Machine-learning estimates, not calculations

## Si2N2O (Cmc2_1, no. 36), pair made of Cl replacing N and Ge replacing Si (ClN–GeSi)
ML-predicted hybrid DFT (HSE06) results
pair binding energy (positive if bound) for neutral pair from neutral constituents: 1.52 eV

## 2H-AlN, pair made of As replacing N and Nb replacing Al (AsN–NbAl)
ML-hybrid DFT (HSE06) results
pair binding energy (positive if bound) for (As(N)-Nb(Al))⁰ from As(N)⁰ + Nb(Al)⁰: 0.72 eV

## garnet Al5Y3O12, S(i) diffusion, q=-2
ML-DFT (r2SCAN) results
migration barrier: 1.15 eV

## ZnGaInO4 (P2/m, no. 10), pair made of Y replacing In and a Zn vacancy defect (YIn–VZn), an ordered alloy
ML-hybrid DFT (HSE06) results
remark: shallow levels aren't counted
(+1/0) level relative to the valence band maximum: 1.14 eV